Approximate values from a learned model for real and hypothetical materials

When Ba3SnO(111) (Pm-3m) on an AgCuS(110) (Cmcm) substrate, coincidence cell 2 is calculated with ML-r2SCAN+rVV10 (remark: this method failed a lab check), the work of separation is 1.9 J/m2.
When Pd20Te7(10-11) (R-3) on a Cs2PtC2(10-10) (P-3m1) substrate is calculated with ML-r2SCAN+rVV10 (remark: this method failed a lab check), the work of separation is 0.8 J/m2.
We ran ML-r2SCAN+rVV10 on NaBiO3(0001) (R-3) on an InSe(0001) (R3m) substrate (remark: this method failed a lab check) and found that its work of separation is 0.2 J/m2.
When HfW2(100) (Fd-3m) on a ScAlN2(100) (Pmc21) [wurtzite (11-20)] substrate is calculated with ML-r2SCAN+rVV10 (remark: this method failed a lab check), the work of separation is 3.4 J/m2.
We ran ML-r2SCAN+rVV10 on CdZnTe2(100) (P-4m2) [zincblende (110)] on a LaP(100) (Fm-3m) substrate (remark: this method failed a lab check) and found that its work of separation is 0.6 J/m2.
When Fm-3m RbF(100) on P6/mmm MgB2(10-11) is calculated with ML-r2SCAN+rVV10 (remark: this method failed a lab check), the work of separation is 0.6 J/m2.
When Ca3WO6(10-1) (P21/c) on a PdTe(10-10) (P63/mmc) substrate is calculated with ML-r2SCAN+rVV10 (remark: this method failed a lab check), the work of separation is 0.8 J/m2.
We ran ML-r2SCAN+rVV10 on Cs2HgO2(110) (I4/mmm) on a Nb3Au(110) (Pm-3n) substrate (remark: this method failed a lab check) and found that its work of separation is 3.0 J/m2.
We ran ML-r2SCAN+rVV10 on P-421m BaTe3(001) on C2/m As2Te3(201) (remark: this method failed a lab check) and found that its work of separation is 0.2 J/m2.
When FeRh(100) (Pm-3m) on a MgMoN2(10-10) (P63/mmc) substrate is calculated with ML-r2SCAN+rVV10 (remark: this method failed a lab check), the work of separation is 2.7 J/m2.
We ran ML-r2SCAN+rVV10 on Co2FeGa(110) (Fm-3m) on a NiSi2(110) (Fm-3m) substrate (remark: this method failed a lab check) and found that its work of separation is 3.9 J/m2.
When Pnma SrHfO3(001) on P63mc MgTe(10-10) is calculated with ML-r2SCAN+rVV10 (remark: this method failed a lab check), the work of separation is 1.0 J/m2.
We ran ML-r2SCAN+rVV10 on I4/mmm Gd2BiO2(103) on C2/c SrSiO3(100) (remark: this method failed a lab check) and found that its work of separation is 0.9 J/m2.
We ran ML-r2SCAN+rVV10 on TiAlN2(001) (P4/mmm) [rock salt (100)] on a WSi2(001) (I4/mmm) substrate (remark: this method failed a lab check) and found that its work of separation is 2.8 J/m2.
We ran ML-r2SCAN+rVV10 on R-3m HgIn(11-20) on P63/mmc BN(0001) (remark: this method failed a lab check) and found that its work of separation is 0.3 J/m2.
We ran ML-r2SCAN+rVV10 on TlCl(110) (Pm-3m) on a LaBO3(011) (Pnma) substrate (remark: this method failed a lab check) and found that its work of separation is 0.8 J/m2.
When Pm-3m TiRe(100) on P21/c As2Se3(010) is calculated with ML-r2SCAN+rVV10 (remark: this method failed a lab check), the work of separation is 3.7 J/m2.
When Rh(111) (Fm-3m) on a SnS2(0001) (P-3m1) substrate is calculated with ML-r2SCAN+rVV10 (remark: this method failed a lab check), the work of separation is 2.2 J/m2.
We ran ML-r2SCAN+rVV10 on SrNb4O6(001) (P4/mmm) on a CuAlTe2(110) (I-42d) substrate (remark: this method failed a lab check) and found that its work of separation is 0.7 J/m2.
We ran ML-r2SCAN+rVV10 on PtCoO2(01-12) (R-3m) on a Mg3NF3(100) (Pm-3m) substrate (remark: this method failed a lab check) and found that its work of separation is 1.7 J/m2.
We ran ML-r2SCAN+rVV10 on LuIr2(110) (Fd-3m) on a Ta(100) (Im-3m) substrate (remark: this method failed a lab check) and found that its work of separation is 5.6 J/m2.
We ran ML-r2SCAN+rVV10 on BaCeO3(101) (Pnma) on a Ge(110) (Fd-3m) substrate, coincidence cell 2 (remark: this method failed a lab check) and found that its work of separation is 1.1 J/m2.
When LaZn(100) (Pm-3m) on a Ca3VN3(100) (Cmcm) substrate is calculated with ML-r2SCAN+rVV10 (remark: this method failed a lab check), the work of separation is 1.4 J/m2.
When AlSb(100) (F-43m) on a BaSnO3(100) (Pm-3m) substrate is calculated with ML-r2SCAN+rVV10 (remark: this method failed a lab check), the work of separation is 2.0 J/m2.
We ran ML-r2SCAN+rVV10 on Al(100) (Fm-3m) on a NdOBr(001) (P4/nmm) substrate (remark: this method failed a lab check) and found that its work of separation is 0.2 J/m2.
When FeSn2(110) (I4/mcm) on an Al(111) (Fm-3m) substrate is calculated with ML-r2SCAN+rVV10 (remark: this method failed a lab check), the work of separation is 1.9 J/m2.
We ran ML-r2SCAN+rVV10 on Ca2Sn(001) (Pnma) on a Ca3GeO(121) (Imma) substrate (remark: this method failed a lab check) and found that its work of separation is 1.4 J/m2.
We ran ML-r2SCAN+rVV10 on CuAl2(101) (I4/mcm) on a Ba3As2O8(0001) (R-3m) substrate (remark: this method failed a lab check) and found that its work of separation is 0.5 J/m2.
When AuBr(001) (P42/ncm) on a GeTe(100) (Fm-3m) substrate is calculated with ML-r2SCAN+rVV10 (remark: this method failed a lab check), the work of separation is 0.3 J/m2.
When Rh(110) (Fm-3m) on a CaCO3(0001) (R-3c) substrate is calculated with ML-r2SCAN+rVV10 (remark: this method failed a lab check), the work of separation is 0.9 J/m2.
When CaNb2O4(100) (Pbcm) on a BaTiO3(010) (Amm2) substrate is calculated with ML-r2SCAN+rVV10 (remark: this method failed a lab check), the work of separation is 1.2 J/m2.
We ran ML-r2SCAN+rVV10 on Cr3C2(001) (Pnma) on an YF3(010) (Pnma) substrate (remark: this method failed a lab check) and found that its work of separation is 0.8 J/m2.